ML estimates (not simulated directly).

| formula | symmetry | system | method | change in net magnetic moment per vacancy [Bohr magnetons] |
|---|---|---|---|---|
| InSe | P3̄m1 | neutral selenium vacancy defect (v_Se) | ML-r2SCAN+rVV10 | 0.000 |
| ScNb₃F₃ | I4₁32 | neutral fluorine vacancy defect (v_F) | ML-DFT (r2SCAN) | 0.011 |